Fm-3m Ar(100) on Fm-3m SrF2(111), fit 2 / ML-r2SCAN+rVV10 (remark: this method failed a lab check) / separation work: 0.12 J m-2
Mg<sub>5</sub>TeSe<sub>4</sub> (P3m1) / ML-r²SCAN / ion-clamped dielectric constant (r²SCAN): 4.43
glassy Ta-B-Al (34 at.% B and 16 at.% Al, balance Ta) / ML-r²SCAN (remark: a learned potential made the glass) / mass density: 11.97 g/cc
Fe<sub>4</sub>GaAu<sub>3</sub> (Pmn2<sub>1</sub>), (110) surface plane / ML-r2SCAN+rVV10 / work function: 4.69 eV
Mg3RhIn2 (Cmmm) / ML-r²SCAN / α<sub>V</sub>/3 at 300 K: 18.5 ×10⁻⁶ K⁻¹
lead aluminum oxide glass (Pb<sub>0.59</sub>Al<sub>0.41</sub>O<sub>1.205</sub>) / ML-r2SCAN+rVV10 (remark: a learned potential made the glass) / formation energy per atom (E<sub>form</sub>): -2.09 eV per atom
Pm-3m LaPd<sub>3</sub>(111)/P4<sub>2</sub>/nmc ZrO<sub>2</sub>(101) stack / ML-r2SCAN+rVV10 with HSE06 band edges (remark: this method failed a lab check) / φ<sub>Bn</sub>: 1.59 eV
NbBi<sub>3</sub>O<sub>8</sub> (Pc) / ML-HSE06 / estimated bandgap: 2.34 eV
Hf<sub>5</sub>Ga<sub>3</sub> contact on Cd<sub>2</sub>SeTe(001) / ML-r2SCAN with HSE06 band edges (remark: this method failed a lab check) / φ<sub>Bn</sub>: -0.07 eV
ZnPt<sub>4</sub>Si<sub>3</sub> (Pm) / ML-r²SCAN / heat of formation: -0.69 eV per atom
GaEuN<sub>2</sub> (R-3c), (11-20) surface plane / ML-r²SCAN / work function: 3.35 eV
P6<sub>3</sub>mc CdS(10-10) on top of R3m MoS<sub>2</sub>(0001) / ML-r2SCAN+rVV10 with HSE06 band edges / band offset VBM(CdS) − VBM(MoS<sub>2</sub>): -0.66 eV